All results below come from a machine-learned surrogate that estimates what the named method would give; none is a calculation or measurement. Some random noise has been added.

The ML-HSE06 value of the pair binding energy (neutral charge states, negative if unbound) for the F_O substitutional defect as a nearest neighbour of the Nb_Ge substitutional defect in GeO2 (P3121) is 0.58 eV.
What does ML-HSE06 give for the defect binding energy (pair and separate parts all uncharged, positive means bound) of interstitial Ta immediately neighbouring interstitial Ta in CdTe? 3.0 eV.
Based on ML-HSE06, the binding energy for substitutional Bi on the P site and a single Si atom replacing Ga on neighbouring sites in zinc-blende GaP (remark: all defects neutral) is estimated at 0.38 eV.
Method: ML-HSE06; property: binding energy; structure: the defect formed when a vacancy left by a missing O atom captures the Mo_i defect in anatase TiO2 (remark: all defects neutral); value: 0.52 eV.
In the ML-HSE06 description of La2O3 (P-3m1) with the O_i defect sitting right next to Cd at a site normally held by La, the binding energy (neutral pair relative to its separate neutral parts, positive if bound) is -0.4 eV.
